These calculated values have been blurred a little, so none is exact

{"formula": "α-Al2O3", "case": "complex of Ga replacing an Al atom and substitutional Hf on the Al sublattice", "xc": "approximate HSE06", "remark": "some electrons of Ga_Al–Hf_Al(-3) may be the host's own; some electrons of Ga_Al(-2) may be the host's own", "stabilization energy of the pair in Ga_Al(-2) + Hf_Al(-1) → Ga_Al–Hf_Al(-3) [eV]": 0.89}
{"formula": "monoclinic HfO2", "case": "nearest-neighbor pair of N at an O site and Mg on the Hf site", "xc": "approximate HSE06", "remark": "Mg_Hf–N_O(+3) has rearranged away from the named sites; the host may rearrange around N_O(+3)", "reaction energy gain for Mg_Hf(0) + N_O(+3) → Mg_Hf–N_O(+3) [eV]": 3.67}
{"formula": "wurtzite GaN", "case": "Cd_Ga-Ge_Ga complex", "xc": "approximate HSE06", "binding energy in the neutral charge state [eV]": 3.67}
{"formula": "m-ZrO2", "case": "Al_Zr-Ge_Zr pair", "xc": "approximate HSE06", "binding energy in the neutral charge state [eV]": 0.59}